Machine-learning estimates, not calculations

Zr₃Ge(100) [P4₂/n] deposited on Cu₂ZnSnS₄(100) [I-4] was studied in ML-predicted r2SCAN+rVV10 (remark: this method failed a lab check: work of separation), where its ideal work of separation equals 3.21 J/m2. Mg₂V₂O₇(010) [P-1] deposited on SrMg₂N₂(10-11) [P-3m1] was studied in ML-predicted r2SCAN+rVV10, where its ideal work of separation equals 0.87 J/m2. Within ML-predicted r2SCAN+rVV10, ZnAl₂Te₄(100) [I-4] deposited on TiNiSn(100) [F-43m] is found to have an ideal work of separation of 1.35 J/m2. Within ML-predicted r2SCAN+rVV10, AuZn(111) [Pm-3m] deposited on TiB(101) [Pnma] is found to have an ideal work of separation of 3.42 J/m2. Within ML-predicted r2SCAN+rVV10, R-3 Pd20Te7(11-20) on Fm-3m NiSi2(111) is found to have an ideal work of separation of 2.73 J/m2. Within ML-predicted r2SCAN+rVV10, Mn₂Au(001) [I4/mmm] deposited on Ti₂GaN(0001) [P6₃/mmc] is found to have an ideal work of separation of 3.79 J/m2. Within ML-predicted r2SCAN+rVV10, PrMg₂(100) [Fd-3m] deposited on Sc₃InN(100) [Pm-3m] is found to have an ideal work of separation of 2.2 J/m2. PtGe(101) [Pnma] deposited on TiS₂(0001) [P-3m1] was studied in ML-predicted r2SCAN+rVV10 (remark: this method failed a lab check: work of separation), where its ideal work of separation equals 0.85 J/m2. V₈N(100) [P4₂/mnm] deposited on LaRh(010) [Cmcm] was studied in ML-predicted r2SCAN+rVV10, where its ideal work of separation equals 2.91 J/m2. CdSnAs₂(110) [I-42d] deposited on InP(110) [F-43m] was studied in ML-predicted r2SCAN+rVV10, where its ideal work of separation equals 1.47 J/m2. Within ML-predicted r2SCAN+rVV10, ScSi(010) [Cmcm] deposited on La(0001) [P6₃/mmc] is found to have an ideal work of separation of 1.88 J/m2. Within ML-predicted r2SCAN+rVV10, BaMg₂Bi₂(10-11) [P-3m1] deposited on ZnCl₂(100) [Pna2₁] is found to have an ideal work of separation of 0.81 J/m2. Within ML-predicted r2SCAN+rVV10, Ti₃SiC₂(0001) [P6₃/mmc] deposited on Mg₄Ta₂O₉(0001) [P-3c1] (remark: this method failed a lab check: work of separation) is found to have an ideal work of separation of 2.65 J/m2. Within ML-predicted r2SCAN+rVV10, TaB₂(10-11) [P6/mmm] deposited on Ti₂O(01-11) [P-3m1] is found to have an ideal work of separation of 3.28 J/m2. Within ML-predicted r2SCAN+rVV10, Pm-3m ScPd3(100) on F-43m CuCl(110) (remark: this method failed a lab check: work of separation) is found to have an ideal work of separation of 1.75 J/m2. AlInP₂(112) [P-4m2] [zincblende (110)] deposited on CsPbBr₃(010) [Pnma] was studied in ML-predicted r2SCAN+rVV10, where its ideal work of separation equals 0.65 J/m2. NbB(001) [Cmcm] deposited on AlB₂(10-11) [P6/mmm] was studied in ML-predicted r2SCAN+rVV10, where its ideal work of separation equals 3.42 J/m2. Within ML-predicted r2SCAN+rVV10, SrPd₅(10-10) [P6/mmm] deposited on Ta(110) [Im-3m] is found to have an ideal work of separation of 4.74 J/m2. Within ML-predicted r2SCAN+rVV10, Fm-3m K2SiF6(110) on Fd-3m MgAl2O4(110) is found to have an ideal work of separation of 0.73 J/m2. P-31c Ti6O(0001) on R-3m PtCoO2(0001) was studied in ML-predicted r2SCAN+rVV10, where its ideal work of separation equals 8.52 J/m2. Within ML-predicted r2SCAN+rVV10, Pnma ZrPtGe(001) on Pna21 MgGeN2(100) (remark: this method failed a lab check: work of separation) is found to have an ideal work of separation of 2.23 J/m2. Within ML-predicted r2SCAN+rVV10, the MoB₂(10−14)–Re(0001) interface (remark: this method has passed no lab check, and failed one on pairs that react) is found to have an ideal work of separation of 4.42 J/m2. Co(110) [Fm-3m] deposited on Sr₃SiO(001) [Pnma] was studied in ML-predicted r2SCAN+rVV10 (remark: this method failed a lab check: work of separation), where its ideal work of separation equals 1.69 J/m2. Within ML-predicted r2SCAN+rVV10, ZnSnSb₂(100) [I-42d] deposited on InGaN₂(100) [Pmc2₁] [wurtzite (11-20)] is found to have an ideal work of separation of 0.98 J/m2.